{"formula": "In in Al at 900 K", "xc": "ML-DFT (r2SCAN)", "free energy change per solute atom on segregation from the bulk to grain boundaries [eV]": -0.5}
{"formula": "AuF6Mg", "sg": "No. 14", "xc": "ML-hybrid DFT (HSE06)", "predicted band gap [eV]": 2.5}
{"formula": "Fe(110)/α-silicon nitride-type Si3N4(10−10)", "xc": "ML-r2SCAN+rVV10 with HSE06 band edges", "Schottky barrier to the conduction band [eV]": 3.7}
{"formula": "glassy YHfAlTiOx (Y:Hf:Al:Ti = 49:38:8:5)", "xc": "ML-r2SCAN+rVV10", "remark": "a learned potential made the glass", "density [g/cc]": 6.7}
{"formula": "glassy Te-Si-Nb-Zr-O-N (cation ratio Te:Si:Nb:Zr = 46:26:23:5, N/(N+O) = 0.22)", "xc": "ML-r2SCAN+rVV10", "remark": "a learned potential made the glass", "density [g/cc]": 4.7}
{"formula": "interface between HfGe2 and AlGaN2(000-1)", "xc": "ML-r2SCAN with HSE06 band edges", "remark": "this method failed a lab check", "Schottky barrier to the conduction band [eV]": 2.2}
{"formula": "CuIn2PSe2 (100)", "sg": "No. 119", "case": "from the bulk band edges", "xc": "ML-r2SCAN+rVV10", "ionisation energy [eV]": 4.8}
{"formula": "BaPdS2", "sg": "No. 53", "xc": "ML-HSE06+D3", "predicted band gap [eV]": 1.5}
{"formula": "As2AuEuTl5", "sg": "No. 156", "xc": "ML-hybrid DFT (HSE06)", "predicted band gap [eV]": 0.0}
{"formula": "CuLaMgTe3 (011)", "sg": "No. 11", "case": "from the bulk band edges", "xc": "ML-DFT (r2SCAN)", "ionisation energy [eV]": 5.0}
{"formula": "Rb3K3P2", "sg": "P3m1", "case": "Sr on K's site", "xc": "ML-r2SCAN with HSE06 band edges", "remark": "further charges may be stable", "acceptor ionization energy (1-/0) [eV]": 1.2}
{"formula": "C10H16ClN", "sg": "No. 4", "xc": "ML-r2SCAN+rVV10", "shear modulus of elasticity [GPa]": 5}
{"formula": "glassy Si-Al-O-N (cation ratio Si:Al = 69:31, N/(N+O) = 0.74)", "xc": "ML-r2SCAN+rVV10", "remark": "a learned potential made the glass", "formation energy E_f [eV per atom]": -1.6}
{"formula": "AsS5Tb5 (010)", "sg": "No. 12", "xc": "ML-DFT (r2SCAN)", "work function φ [eV]": 3.0}
{"formula": "CuP2Se", "sg": "No. 61", "case": "F-on-Se substitution", "xc": "ML-r2SCAN+rVV10 with HSE06 band edges", "remark": "further charges may be stable", "acceptor ionization energy (1-/0) [eV]": 0.6}
{"formula": "Cu12Sn (310)", "sg": "No. 204", "xc": "ML-DFT (r2SCAN)", "energy of oxygen adsorption with the regularized-restored SCAN (r²SCAN) functional [eV]": 0.2}
{"formula": "glassy TaSiAlOx (Ta:Si:Al = 70:24:6)", "xc": "ML-r2SCAN+rVV10", "remark": "a learned potential made the glass", "formation energy E_f [eV per atom]": -3.0}
{"formula": "GePtTe", "sg": "No. 198", "xc": "ML-r2SCAN+rVV10", "bulk modulus K [GPa]": 127}
{"formula": "Rb3Ta3O6(BO3)2", "sg": "P-62m", "xc": "ML-DFT (r2SCAN)", "ε_elec from r2SCAN": 3.9}
{"formula": "bismuth silicon oxide", "sg": "No. 197", "xc": "ML-DFT (r2SCAN)", "mean linear CTE at 300 K [10⁻⁶/K]": 16}
{"formula": "PbP2O6", "sg": "P-31m", "xc": "ML-HSE06 with spin-orbit coupling where it matters, over all directions", "CBM effective mass [m_e]": 0.6}
{"formula": "Pt2Sn3Y3", "sg": "No. 63", "xc": "ML-r2SCAN+rVV10", "bulk modulus K [GPa]": 99}
{"formula": "Zr2Fe3Ni", "sg": "P4332", "case": "(210) surface", "xc": "ML-RPBE", "RPBE adsorption energy of H [eV]": -0.8}
{"formula": "Sm2O2Se", "sg": "P-3m1", "case": "(0001) surface, from the bulk band edges", "xc": "ML-hybrid DFT (HSE06)", "remark": "4f levels left out", "ionisation energy [eV]": 5.1}
{"formula": "interface between V2Ga5 and InAlP2(110)", "xc": "ML-DFT (r2SCAN)", "specific interfacial energy [J m-2]": 1.0}
{"formula": "CuGa2RbTe4", "sg": "No. 82", "xc": "ML-r2SCAN+rVV10", "direction-averaged phonon thermal conductivity of the isotopically pure crystal at 300 K from the Boltzmann transport equation with r2SCAN [W/(m K)]": 1.1}
{"formula": "cubic Pd3Sn(100) on monoclinic Ir4Si5(001)", "xc": "ML-r2SCAN+rVV10", "remark": "this method failed a lab check", "ideal work of separation [J m-2]": 3.9}
{"formula": "EuTiO3Cl", "sg": "C2/m", "case": "at 300 K", "xc": "ML-DFT (r2SCAN)", "lattice thermal conductivity without isotope scattering [W/(m K)]": 3}
{"formula": "SrZrO3/PbTi0.25Zr0.75O3 heterojunction, pseudomorphic on KNbO3(001)", "xc": "an ML model of a dielectric-dependent hybrid+SOC", "remark": "this method failed a lab check", "conduction band offset E_c(second layer) − E_c(first layer) [eV]": -1.4}
{"formula": "orthorhombic scandium(III) molybdate", "case": "F-on-O substitution", "xc": "ML-r2SCAN with HSE06 band edges", "remark": "further charges may be stable", "ε(0/1+) − E_v [eV]": 4.1}
{"formula": "Co3RhAs4", "sg": "Pm", "case": "(001) surface", "xc": "ML-DFT (r2SCAN)", "work function φ [eV]": 4.9}
{"formula": "Sc6Pt5Ga", "sg": "P2/m", "xc": "ML-DFT (r2SCAN)", "E_f [eV per atom]": -1.2}